Within ML-HSE06 hybrid DFT, Al3 O6 Ru1 [R3, No. 146] is found to have an estimated E$_{gap}$ of 2.24 eV.